Estimates, from a fitted model

compound | ML-estimated E_g [electron volts]
Zn2SiS4 3.7
Hg4ZnAl2Te7.5S0.5 1.1
antimony monoiodide (SbI) 0.9
AgAsCdS<sub>4</sub> 2.2
BaSiP2O8 (C2/c) 7.9
Ag<sub>9</sub>Cs<sub>7</sub>Ge<sub>3</sub>Se<sub>14</sub> 2.0
monoclinic Sr<sub>1.9</sub>Ba<sub>0.1</sub>MgB<sub>2</sub>O<sub>6</sub> (C2/m) 7.1
cadmium lanthanum oxide (Cd<sub>0.9</sub>La<sub>0.1</sub>O) 2.7
PbS0.25Se0.75 0.25
orthorhombic BiS<sub>0.98</sub>IO<sub>0.02</sub> (Pnma) 1.5
PtSeS 0.9
BaLi<sub>2</sub>GeO<sub>4</sub> 5.6
GdMn<sub>4</sub>B<sub>3</sub>O<sub>10</sub> 4.1
sodium platinum iodide (Na<sub>2</sub>PtI<sub>6</sub>) 1.3
strontium calcium bismuth nitride (Sr<sub>2.7</sub>Ca<sub>0.3</sub>BiN) 0.9
Pr2Hf1.8Ti0.2O7 4.2
lutetium tin oxide (Lu<sub>4</sub>Sn<sub>3</sub>O<sub>12</sub>) 4.8
ZnS0.98Te0.02 3.5
Ga<sub>0.7</sub>Sb<sub>1.3</sub>Te<sub>0.3</sub> 0.49
silver copper selenide (Ag<sub>1.95</sub>Cu<sub>0.05</sub>Se) 0.39
LiTa3(TeO6)2 4.1
LiGa<sub>2</sub>AsSe<sub>2</sub> 2.2
orthorhombic LiSmSiS<sub>4</sub> (P2<sub>1</sub>2<sub>1</sub>2<sub>1</sub>) 3.4
Ag<sub>1.8</sub>Li<sub>1.2</sub>SbSe<sub>4</sub> 1.3
RbHoTe2 2.4
NaLaAs<sub>2</sub>O<sub>7</sub> 4.9
cesium lithium thallium chloride (Cs<sub>0.9</sub>Li<sub>0.1</sub>Tl<sub>0.84</sub>Cl<sub>3</sub>) 2.6
Cu<sub>1.67</sub>Ag<sub>0.33</sub>ZnSnS<sub>4</sub> 1.5
Cu<sub>0.515</sub>Ag<sub>0.496</sub>In<sub>1.023</sub>Te<sub>1.916</sub>Se<sub>0.05</sub> 0.9
orthorhombic silver tin telluride (Ag<sub>4</sub>SnTe<sub>4</sub>) (P2<sub>1</sub>2<sub>1</sub>2<sub>1</sub>) 0.52
monoclinic Na<sub>3</sub>CdAs<sub>0.01</sub>Sb<sub>0.99</sub>Se<sub>4</sub> (P2<sub>1</sub>/c) 2.0
silver palladium sulfide (Ag<sub>2</sub>PdS<sub>10</sub>) 1.6